{"formula": "HfNi5P", "sg": "#123", "xc": "ML-r2SCAN", "incompressibility [GPa]": 198}
{"formula": "Ba2AsF", "sg": "#156", "xc": "ML-r²SCAN+rVV10", "incompressibility [GPa]": 34}
{"formula": "Mg2B2O5", "sg": "#2", "xc": "ML-r2SCAN", "incompressibility [GPa]": 124}
{"formula": "Ta2AlGaPb4O12", "sg": "P-1", "xc": "ML-r2SCAN", "incompressibility [GPa]": 148}